Learned estimates of DFT results for known or invented materials:

[ML-r2SCAN] hafnium scandium vanadium germanide Hf3Sc3V3Ge4 (Pnma): shear modulus = 71 GPa
[ML-r2SCAN] Cu3Ru–SiO2 interface (remark: a learned potential made the glass): unrelaxed work of separation = 0.53 J/m²